Calculated results with some random noise added

wurtzite AlN (P63mc), complex of a Ga atom occupying an Al site and a Zr atom occupying an Al site by approximate HSE06 -> binding energy for E_F pinned at the valence band's top -0.32 eV